{"formula": "Mn2PbK3Cl9", "sg": "P-3m1, no. 164", "xc": "ML-r2SCAN+U+rVV10", "hole mass (in the ab plane) [m_e]": 1.95}